These calculated values have been blurred a little, so none is exact.

In this work, the binding energy (positive if they attract) (La_Zr(+1) + Ta_Hf(+1) → La_Zr–Ta_Hf(+2)) for the tantalum–lanthanum complex (Ta_{Hf}–La_{Zr}) in HfZrO4 (Pc, ordered arrangement of the alloy atoms) (remark: the host may rearrange around La_Zr–Ta_Hf(+2); the host may rearrange around La_Zr(+1)) at the approximate hybrid DFT (HSE06) level is -0.5 eV.
At the approximate hybrid DFT (HSE06) level, the binding energy (positive if they attract) (v_Si(-2) + H_i(+1) → v_Si–H_i(-1)) for the hydrogen–vacancy complex (H_{i}–V_{Si}) in alpha-quartz SiO2 (P3221) (remark: v_Si–H_i(-1) may not be converged; the host may rearrange around v_Si(-2)) is about 4.69 eV.
At the approximate DFT (r2SCAN) level, the binding energy (positive if they attract) (F_O(+1) + N_O(-1) → F_O–N_O(0)) for the nitrogen–fluorine complex (N_{O}–F_{O}) in zircon-type HfSiO4 is about 1.01 eV.
Applied to the strontium–carbon complex (Sr_{Zr}–C_{O}) in baddeleyite (ZrO2), approximate DFT (r2SCAN) gives the binding energy (positive if they attract) (C_O(0) + Sr_Zr(-2) → C_O–Sr_Zr(-2)) as about 0.68 eV.
Entry for the vacancy–fluorine complex (V_{S}–F_{S}) in molybdenite (MoS2) (P63/mmc): approximate hybrid DFT (HSE06) binding energy (positive if they attract) (Fermi level at the conduction band's bottom) = -0.27 eV.
In the case of Nb on Hf's site next to Sr on Hf's site in monoclinic HfO2 (P21/c), the binding energy (positive if they attract) (Nb_Hf(+1) + Sr_Hf(-2) → Nb_Hf–Sr_Hf(-1)) from approximate DFT (r2SCAN) is 1.14 eV.
